## monolayer arsenene on Ru(11-20)
ML-r2SCAN+rVV10 results
unrelaxed W_sep: 4.71 J m-2

## 1L-Bi2Se3 supported on TiSe2
ML-r2SCAN+rVV10 results
unrelaxed W_sep: 0.25 J m-2

## 1L-MoSi2N4 supported on TaS2
ML-r2SCAN+rVV10 results
unrelaxed W_sep: 0.32 J m-2

## 1L-WSi2N4 supported on Ti3C2Cl2
ML-r2SCAN+rVV10 results
unrelaxed W_sep: 0.30 J m-2

## 1L-GeSe supported on Ag(110)
ML-r2SCAN+rVV10 results
unrelaxed W_sep: 0.97 J m-2

## 1L-MoSe2 supported on TiS2
ML-r2SCAN+rVV10 results
unrelaxed W_sep: 0.31 J m-2

## 1L-α-In2Se3 (tetrahedral In down) supported on NbSe2
ML-r2SCAN+rVV10 results
unrelaxed W_sep: 0.24 J m-2

## 1L-WSi2N4 supported on CuZn(110)
ML-r2SCAN+rVV10 results
unrelaxed W_sep: 0.36 J m-2